# Machine-learning estimates for possibly hypothetical materials

Compound	Method	Remark	Valence-band edge of GaSb above that of In0.5625Ga0.4375Sb [eV]
GaSb/InxGa1−xSb (x = 0.5625) heterostructure grown on AlP0.1875Sb0.8125(110)	ML-HSE06+SOC	this method failed a lab check	-0.2